Machine-learning estimates, not calculations

Calculations on the first-neighbour pair formed by one Na atom in an interstitial position and Nb substituting for Hf in monoclinic HfO2 (space group P21/c) with ML-HSE06 (remark: shallow levels aren't counted) yield a transition level above valence band (+1/0) of 4.17 eV.